# Values estimated by a neural network for real and hypothetical materials (not first-principles results)

[ML-DFT-r2SCAN] LaScUO6 (P-31c): hole Fröhlich coupling constant = 4
[ML-DFT-r2SCAN] C5H4 (20-1) (P21/m): direction-averaged surface stress (tensile positive) = 0.1 N/m